Machine-learning estimates, not calculations

According to ML-estimated HSE06, the vacancy–Li complex (v(Al)–Liᵢ) in α-aluminium oxide (#167) has a binding energy of the complex for v(Al)⁺ + Liᵢ⁺ → (v(Al)–Liᵢ)²⁺ (positive = bound) of 1.11 eV.
At the surrogate HSE06 level, the Br–Y complex (BrO–YHf) in monoclinic hafnium dioxide (#14) shows a binding energy of the complex for Br(O)³⁺ + Y(Hf)⁻ → (Br(O)–Y(Hf))²⁺ (positive = bound) of 1.02 eV.
According to estimated HSE06, interstitial Li next to interstitial N in diamond cubic Si (Fd-3m) has a binding energy of the complex for neutral defects (positive = bound) of 1.66 eV.
According to estimated HSE06, the Br–F complex (Br(S)–Fᵢ) in 2H-tungsten disulphide has a binding energy of the complex for Br(S)⁺ + Fᵢ⁻ → (Br(S)–Fᵢ)⁰ (positive = bound) of 0.53 eV.